Machine-learning estimates, not calculations

We ran ML-HSE06 on B on Al's site next to Fe on Al's site in α-Al2O3 and found that its pair binding energy (B_Al(-2) + Fe_Al(-2) → B_Al–Fe_Al(-4)) is -0.14 eV.